In2TaB4 (Imm2), (013)-oriented surface by ML-r2SCAN => electron work function 4.17 eV
B9H16C2N (P-42_1m) by ML-r2SCAN (remark: without LO-TO splitting) => top zone-centre optical mode 3145 cm⁻¹